Machine-learning estimates, not calculations

formula & method & remark & work of separation [J/m²] \\
\hline
film of Na(110) on TiSe$_2$(0001) & surrogate r²SCAN+rVV10 & - & 1.19 \\
Pnnm NiSb2(101) on Pnma Ir2Si(001) & surrogate r²SCAN+rVV10 & - & 2.25 \\
film of AlAs(111)A on BeTe(111)B & surrogate r²SCAN+rVV10 & - & 2.06 \\
Pmmn TaNi3(100) on Pna21 MgSiN2(100) & surrogate r²SCAN+rVV10 & this method failed a lab check: work of separation & 2.94 \\
film of NdSb(100) on VB(010) & surrogate r²SCAN+rVV10 & - & 2.43 \\
film of FeSi(100) on YNiBi(100) & surrogate r²SCAN+rVV10 & - & 3.09 \\
Cu(001) on top of ZrN(110) (rock salt type) & surrogate r²SCAN+rVV10 & this method has passed no lab check, and failed one on pairs that react & 2.8 \\
film of Cu$_3$PSe$_4$(010) on KLaO$_2$(0001) & surrogate r²SCAN+rVV10 & - & 0.37 \\